We used a machine-learned model to estimate what the named method would give for every value below; these are not calculations or measurements. Some random noise has been added.

Question: For the selenium-germanium pair (Se_N–Ge_Al) in 2H-AlN, what is the E_bind (neutral pair from neutral constituents, energy cost of separating the pair) in ML-estimated HSE06? Answer: 1.0 eV.
Within the ML-estimated HSE06 approximation, the cumulative binding energy for the TeBe2V complex in elemental silicon (Si) (remark: all defects neutral) takes the value 6.2 eV.
The entry for the Ir(111)/antifluorite-type Na₂O(111) interface after the addition of 11.5 atoms/nm² of oxygen (remark: this method failed a lab check: a work of adhesion's change between two substrates) records the ML-estimated r2SCAN+rVV10 interfacial work of separation (both surfaces relaxed, impurity retained by the one that binds it more strongly) as 0.8 J/m^2.
What does ML-estimated r2SCAN+rVV10 give for the work of adhesion (energy per area to part the interface into relaxed surfaces, leaving the impurity where the energy is lower) of the Os(0001)-on-TaN(10-11) (ε-TaN type) interface carrying chlorine at 0.35 monolayer coverage (remark: this method has passed no lab check, and failed one on pairs that react)? 0.6 J/m^2.
ML-estimated HSE06 | the complex formed when interstitial zirconium joins the dopant-decorated vacancy B2V in diamond cubic Si (remark: all defects neutral) | stepwise interstitial binding energy | 4.64 eV
This section concerns a substitutional oxygen impurity at the silicon site neighboring a boron interstitial (O_Si–Bᵢ) in zinc-blende SiGe (F4̄3m, atomically ordered alloy), whose E_bind (neutral defects, energy cost of separating the pair) in ML-estimated HSE06 is 3.83 eV.
Using ML-estimated r2SCAN+rVV10, we find that the relaxed separation work (lower of the values for leaving the impurity on the film or on the substrate) for the Ni(001)/B-type pentoxide-type Nb₂O₅(110) stack with nitrogen at a coverage of 2/3 ML between the layers (remark: this method failed a lab check: a work of adhesion's change between two substrates) is 0.47 J/m^2.
The work of separation (relaxed, with the impurity staying on whichever surface gives the lower energy) for W(110) bonded to δ-MoN-type MoN(10-11) with nitrogen at 0.25 monolayer coverage in between (remark: not checked against measurements), according to ML-estimated r2SCAN, is 3.4 J/m^2.
We report the ML-estimated r2SCAN energy of segregation (dopant at the optimal interface site minus dopant in the semiconductor) for an extra zinc atom between lattice sites located at the Si(110)/V₃Pd boundary (remark: an idealized interface) as about -2.1 eV.
Using ML-estimated r2SCAN+rVV10, we find that the film-substrate work of separation (including relaxation, with the impurity remaining on the surface where it is more stable) for Au(111) on SiC(110) (zinc blende type) with 1/2 ML of manganese trapped beneath the film (remark: this method failed its lab check) is 2.86 J/m^2.
For a complex of the lithium interstitial and hydrogen on a lattice site in silicon, the complex binding energy (neutral defects, positive if bound) expected from ML-estimated HSE06 is 2.0 eV.
With exchange and correlation described by ML-estimated r2SCAN+rVV10, the relaxed adhesion energy (work per area to split the interface, minimized over which surface keeps the impurity) for Mg(0001)/CrB-type YSi(010) with 1.3e15 atoms/cm² of boron between film and substrate (remark: this method has passed no lab check, and failed one on pairs that react) is about 1.7 J/m^2.
For Pt(001) on In₂O₃(0001) (corundum type) with aluminum at a coverage of 1/4 ML trapped beneath the film (remark: not checked against measurements), we find the ML-estimated r2SCAN interfacial work of separation (both surfaces relaxed, impurity retained by the one that binds it more strongly) to be about 2.7 J/m^2.
Based on ML-estimated HSE06, the interstitial trapping energy (energy before capture minus energy after, neutral charge states throughout) for Si containing the hafnium interstitial attached to a vacancy decorated with four Be on adjacent substitutional sites is estimated at 2.6 eV.
We consider the Cu(111)/ilmenite-type ZnTiO₃(0001) junction incorporating 4.5e14 fluorine atoms per square centimetre (remark: not checked against measurements), for which the ML-estimated r2SCAN film-substrate work of separation (including relaxation, with the impurity remaining on the surface where it is more stable) is 0.2 J/m^2.
Entry for TiN(001) on TaN-terminated ε-Fe2N-type Ta₂N(11-21) with 0.42 ML of chromium trapped beneath the film (remark: not checked against measurements): ML-estimated r2SCAN relaxed separation energy per unit area = about 3.3 J/m^2.
In this work, the work of separation (relaxed, with the impurity staying on whichever surface gives the lower energy) for the Ir(111)/rock salt-type TiN(110) boundary decorated with boron at 0.70 monolayer coverage (remark: this method has passed no lab check, and failed one on pairs that react) at the ML-estimated r2SCAN+rVV10 level is about 4.8 J/m^2.
The table lists the ML-estimated HSE06 pair binding energy (neutral defects, positive = bound) for C on N's site next to interstitial Cr in BN (F-43m) as 5.0 eV.
